Estimates from a network trained on simulations for materials that may not exist (not calculations)

ML-r2SCAN meta-GGA run on CuPt4Si5 [P4/mmm, No. 123] finished: ω_p,min = 3.69 eV
ML-r2SCAN meta-GGA run on CuPd2Si [Pmn21, No. 31] finished: ω_p,min = 4.14 eV
ML-r2SCAN meta-GGA run on Au4In3Mg3 [P3m1, No. 156] finished: ω_p,min = 4.71 eV
ML-r2SCAN meta-GGA run on Ag3MgSi7 [P3m1, No. 156] finished: ω_p,min = 2.13 eV
ML-r2SCAN meta-GGA run on Au4LaSn2Y [R-3m, No. 166] finished: ω_p,min = 4.38 eV
ML-r2SCAN meta-GGA run on Zr4InAsN2 [P-6m2] finished: ω_p,min = 2.44 eV
ML-r2SCAN meta-GGA run on Al4GeIrLuSi [R3m, No. 160] finished: ω_p,min = 3.35 eV
ML-r2SCAN meta-GGA run on Au22Fe7Mo42Ta [I4/mmm, No. 139] finished: ω_p,min = 1.78 eV
ML-r2SCAN meta-GGA run on Co5LaP2 [Immm, No. 71] finished: ω_p,min = 2.16 eV
ML-r2SCAN meta-GGA run on GaMgRh14 [P4/mmm, No. 123] finished: ω_p,min = 4.07 eV
ML-r2SCAN meta-GGA run on Ge5PtSr [P4/mmm, No. 123] finished: ω_p,min = 4.07 eV
ML-r2SCAN meta-GGA run on La2Zr7Nb2Ga12Au [I4/m] finished: ω_p,min = 1.87 eV
ML-r2SCAN meta-GGA run on Pt6ScZn5 [Immm, No. 71] finished: ω_p,min = 4.43 eV
ML-r2SCAN meta-GGA run on Bi2Hf [P4/nmm, No. 129] finished: ω_p,min = 2.58 eV
ML-r2SCAN meta-GGA run on HfAgIr4OsRh5 [R-3m] finished: ω_p,min = 3.62 eV
ML-r2SCAN+rVV10 run on BiInOZr4 [Cmcm, No. 63] finished: ω_p,min = 2.01 eV